amorphous SiSnON (30.6 at.% Si, 3.4 at.% Sn, 62 at.% O and 4 at.% N) / ML-r2SCAN+rVV10 (remark: a learned potential made the glass) / mass density (ρ): 2.7 g cm⁻³
amorphous tantalum aluminum titanium oxide (Ta0.72Al0.23Ti0.05O2.245) / ML-r2SCAN+rVV10 (remark: a learned potential made the glass) / mass density (ρ): 6.7 g cm⁻³
amorphous Ge-Se-Sb-Te (34 at.% Se, 23 at.% Sb and 9 at.% Te, balance Ge) / ML-r2SCAN+rVV10 (remark: a learned potential made the glass) / mass density (ρ): 5.2 g cm⁻³
amorphous Ti52Cu28Ni20 / ML-DFT-r2SCAN (remark: a learned potential made the glass) / mass density (ρ): 6.4 g cm⁻³
amorphous HfZrON (18.8 at.% Hf, 16.7 at.% Zr, 51.6 at.% O and 12.9 at.% N) / ML-r2SCAN+rVV10 (remark: a learned potential made the glass) / mass density (ρ): 7.8 g cm⁻³
amorphous ZrAlON (38.4 at.% Zr, 4.7 at.% Al, 2.8 at.% O and 54 at.% N) / ML-r2SCAN+rVV10 (remark: a learned potential made the glass) / mass density (ρ): 5.4 g cm⁻³
amorphous hafnium zinc silicon oxide (Hf0.5Zn0.25Si0.25O1.75) / ML-r2SCAN+rVV10 (remark: a learned potential made the glass) / mass density (ρ): 6.9 g cm⁻³
amorphous S-As-Ga (30 at.% As and 5 at.% Ga, balance S) / ML-r2SCAN+rVV10 (remark: a learned potential made the glass) / mass density (ρ): 3.0 g cm⁻³
amorphous Ge46Sb4Nb50 / ML-r2SCAN+rVV10 (remark: a learned potential made the glass) / mass density (ρ): 7.6 g cm⁻³
amorphous Hf59Fe29Ti6Zn6 oxide / ML-r2SCAN+rVV10 (remark: a learned potential made the glass) / mass density (ρ): 8.0 g cm⁻³
amorphous Si16Ag6Ge49Te29 / ML-r2SCAN+rVV10 (remark: a learned potential made the glass) / mass density (ρ): 5.3 g cm⁻³
amorphous Al56Zr36Lu8 oxide / ML-r2SCAN+rVV10 (remark: a learned potential made the glass) / mass density (ρ): 4.7 g cm⁻³